Surrogate-model predictions

{"formula": "Pm-3m FeCo(110) on Pca21 HfO2(110)", "xc": "ML-estimated r2SCAN+rVV10", "remark": "this method failed a lab check: work of separation", "work of separation (WoS) [J/m²]": 2.11}
{"formula": "P-6m2 WC(10-11) on P63/mcm Zr5Al3C(10-10)", "xc": "ML-estimated r2SCAN+rVV10", "work of separation (WoS) [J/m²]": 3.99}
{"formula": "orthorhombic LaRh(001)/cubic Rb2Se(110)", "xc": "ML-estimated r2SCAN+rVV10", "remark": "this method failed a lab check: work of separation", "work of separation (WoS) [J/m²]": 0.8}
{"formula": "cubic SrTiO3(110)/tetragonal Ga2Te5(101)", "xc": "ML-estimated r2SCAN+rVV10", "work of separation (WoS) [J/m²]": 0.85}
{"formula": "orthorhombic Ti6Ge5(010)/rhombohedral RbHoO2(10-14)", "xc": "ML-estimated r2SCAN+rVV10", "remark": "this method failed a lab check: work of separation", "work of separation (WoS) [J/m²]": 1.31}
{"formula": "P6/mmm ZrB2(10-11) on P-3m1 ZrS2(0001)", "xc": "ML-estimated r2SCAN+rVV10", "remark": "this method failed a lab check: work of separation", "work of separation (WoS) [J/m²]": 0.97}
{"formula": "Ti(0001)–calcite-structured CaCO3(10−14) interface", "xc": "ML-estimated r2SCAN+rVV10", "remark": "this method failed a lab check: a work of adhesion's change between two substrates", "interfacial cleavage energy [J/m²]": 1.15}
{"formula": "hexagonal Tb(0001)/rhombohedral ScCl3(0001)", "xc": "ML-estimated r2SCAN+rVV10", "remark": "this method failed a lab check: work of separation", "work of separation (WoS) [J/m²]": 0.89}